Estimated by a model fitted to DFT

Within surrogate HSE06, C occupying one Hf site with W occupying one Hf site as its nearest neighbour in monoclinic HfO2 (space group P21/c) (remark: shallow levels aren't counted) is found to have a ε(+1/0) measured down from the conduction band edge of 2.04 eV.
Within ML-estimated HSE06, a nearest-neighbor pair of a manganese atom at an interstitial site and a Sc_Ti substitution in anatase TiO2 is found to have a binding energy with pair and constituents neutral of 2.67 eV.
The Ca_Al-Ni_i pair in α-Al2O3 (space group R-3c) was studied in ML-estimated HSE06, where its binding energy (attraction positive) for Ca_Al(0) + Ni_i(+3) → Ca_Al–Ni_i(+3) equals 1.03 eV.
Interstitial C next to interstitial Li in 4H-SiC was studied in estimated HSE06, where its binding energy of the pair in charge state 0 equals 1.93 eV.
A single Sr atom replacing Si paired with substitutional Ga on the Si site at nearest-neighbour distance in α-quartz SiO2 was studied in ML-estimated HSE06, where its reaction energy gain for Ga_Si(0) + Sr_Si(0) → Ga_Si–Sr_Si(0) equals 1.95 eV.
Lu(Ga) diffusing via V(Ga) [-3] in wurtzite GaN was studied in ML-HSE06, where its migration barrier equals 2.5 eV.
Within ML-HSE06, a nearest-neighbor pair of a K_i interstitial and gold at a carbon site in diamond is found to have a binding energy of the neutral pair of 5.97 eV.
Zr_i in the +2 charge state in SiGe (ordered zinc-blende) was studied in estimated r2SCAN, where its energy barrier for diffusion (excluding formation) equals 1.98 eV.
Within estimated HSE06, interstitial Fe beside N on the Si site in diamond cubic Si (space group Fd-3m) is found to have a binding energy (Fermi level at the valence band's top) of 0.55 eV.
The La_In-H_i pair in In0.5Ga0.5As, with In and Ga in alternate (001) planes (the real alloy is mostly random) was studied in ML-HSE06, where its binding energy (positive if they attract) (La_In(0) + H_i(+1) → La_In–H_i(+1)) equals 0.22 eV.
An extra, interstitial fluorine atom paired with interstitial nitrogen in bulk hexagonal BN was studied in surrogate HSE06 (remark: shallow levels aren't counted), where its thermodynamic charge transition level (-1/-2) from the valence band equals 3.7 eV.
C on O's site next to Se on O's site in beta-Ga2O3 was studied in ML-HSE06 (remark: shallow levels aren't counted), where its transition level above valence band (+4/+2) equals 1.93 eV.
Within estimated HSE06, one Be atom in place of a host Zr atom and the Ca_Zr substitutional defect side by side in monoclinic ZrO2 (space group P21/c) (remark: shallow levels aren't counted) is found to have a thermodynamic +1/0 level above the valence band of 0.72 eV.
Be substituting for Y adjacent to the F_i defect in C-type Y2O3 was studied in ML-estimated HSE06 (remark: shallow levels aren't counted), where its transition level below conduction band (0/-1) equals 3.82 eV.
Within estimated HSE06, an extra, interstitial Cr atom beside the Zr vacancy in HfZrO4 (space group Pc) (an ordered alloy) is found to have a neutral complex dissociation energy of 8.37 eV.
The As vacancy next to Mn occupying one Ga site in cubic GaAs was studied in ML-predicted HSE06, where its energy gain upon Mn_Ga(-1) + v_As(-1) → Mn_Ga–v_As(-2) equals 0.5 eV.
Within ML-estimated HSE06, substitutional Al on the Cd sublattice paired with Si at a Cd site in cubic CdTe is found to have a pair binding energy for a Fermi level at mid-gap of -0.41 eV.
The Te-on-F substitution and interstitial N on neighbouring sites in α-CaF2 was studied in estimated HSE06, where its charge-conserving binding energy for Te_F(-1) + N_i(0) → Te_F–N_i(-1) equals 0.85 eV.